{"compound": "BaAl12O19", "space_group": "Cmc2_1", "method": "ML-r2SCAN shifted to the HSE06 gap", "threshold energy for direct absorption of 1 per micrometer [eV]": 6.87}
{"compound": "BaHgSnTe4", "space_group": "Ama2", "method": "ML-r2SCAN+rVV10 shifted to the HSE06 gap", "threshold energy for direct absorption of 1 per micrometer [eV]": 1.74}
{"compound": "Sr2Sc2O2S3", "space_group": "C2/m", "method": "ML-r2SCAN shifted to the HSE06 gap", "threshold energy for direct absorption of 1 per micrometer [eV]": 3.84}
{"compound": "Ca2V6CoW4O27", "space_group": "I-4", "method": "ML-r2SCAN+U shifted to the HSE06 gap", "threshold energy for direct absorption of 1 per micrometer [eV]": 2.05}
{"compound": "AlBa2O6", "space_group": "P4_2/mnm", "method": "ML-r2SCAN shifted to the HSE06 gap", "threshold energy for direct absorption of 1 per micrometer [eV]": 2.54}
{"compound": "Na2Sn2GeSe6", "space_group": "R3", "method": "ML-r2SCAN shifted to the HSE06 gap", "threshold energy for direct absorption of 1 per micrometer [eV]": 1.70}
{"compound": "YGaO3", "space_group": "P6_3cm", "method": "ML-r2SCAN shifted to the HSE06 gap", "threshold energy for direct absorption of 1 per micrometer [eV]": 4.79}
{"compound": "Sr3Sc2O5Se", "space_group": "P4/mmm", "method": "ML-r2SCAN shifted to the HSE06 gap", "threshold energy for direct absorption of 1 per micrometer [eV]": 4.34}
{"compound": "SrCa4Se5", "space_group": "Immm", "method": "ML-r2SCAN+rVV10 shifted to the HSE06 gap", "threshold energy for direct absorption of 1 per micrometer [eV]": 3.76}
{"compound": "NiP4O11 (nickel ultraphosphate)", "space_group": "P31m", "method": "ML-r2SCAN+U shifted to the HSE06 gap", "threshold energy for direct absorption of 1 per micrometer [eV]": 6.49}
{"compound": "Ba3H6SrO6", "space_group": "C2/c", "method": "ML-r2SCAN+rVV10 shifted to the HSE06 gap", "threshold energy for direct absorption of 1 per micrometer [eV]": 5.85}
{"compound": "TlCoHfS3", "space_group": "P21/m", "method": "ML-r2SCAN shifted to the HSE06 gap", "threshold energy for direct absorption of 1 per micrometer [eV]": 1.58}